Estimates for ideal, clean interfaces

estimated r2SCAN+rVV10 predicts that tetragonal molybdenum disilicide (001) on tetragonal yttrium disilicide (101) has a work of separation per unit area of 2.53 J/m2.